Surrogate-model predictions

surrogate r2SCAN+rVV10 gives the CuAl2 (110)/La2BiO2 (101) interface a work of separation of 1.37 J/m².
surrogate r2SCAN+rVV10 gives Pm-3m PrB6(111) on Pm-3m BaMoO3(111) a work of separation of 2.99 J/m².
surrogate r2SCAN+rVV10 gives the Ag2ZnSiS4 (010)/Ba2PCl (0001) interface a work of separation of 0.5 J/m².
surrogate r2SCAN+rVV10 gives the Co2AlSi2 (11-20)/HgCdO2 (100) interface (remark: this method failed a lab check: work of separation) a work of separation of 1.99 J/m².
surrogate r2SCAN+rVV10 gives the CoAl (110)/AgInTe2 (110) interface (remark: this method failed a lab check: work of separation) a work of separation of 1.55 J/m².
surrogate r2SCAN+rVV10 gives the NaInSe2 (10-14)/Cu3NbSe4 (100) interface a work of separation of 0.71 J/m².
surrogate r2SCAN+rVV10 gives P63/mmc Ti2AlC(0001) on P42/mnm CoGa3(111) a work of separation of 3.9 J/m².
surrogate r2SCAN+rVV10 gives the AlN (11-20)/VFeSb (100) interface a work of separation of 1.53 J/m².
surrogate r2SCAN+rVV10 gives the Lu2Ti2O7 (100)/HfGeO4 (001) interface a work of separation of 1.55 J/m².
surrogate r2SCAN+rVV10 predicts that the YPt2 (110)/La2Hf2O7 (110) interface (remark: this method failed a lab check: work of separation) has a work of separation of 1.22 J/m².
surrogate r2SCAN+rVV10 predicts that the PrCuS2 (001)/tetragonal ZrO2 (101) interface has a work of separation of 0.92 J/m².
surrogate r2SCAN+rVV10 predicts that the NdZn (100)/TbZn (110) interface has a work of separation of 2.36 J/m².
surrogate r2SCAN+rVV10 predicts that the Li2Te (111)/Sr3P2O8 (0001) interface has a work of separation of 0.68 J/m².
surrogate r2SCAN+rVV10 predicts that the NiMnSb (110)/Ag (111) interface has a work of separation of 1.89 J/m².
surrogate r2SCAN+rVV10 gives the Co2MnGa (110)/Hf5Ge3 (10-10) interface a work of separation of 4.07 J/m².
surrogate r2SCAN+rVV10 predicts that the PdS (110)/YF3 (010) interface has a work of separation of 0.33 J/m².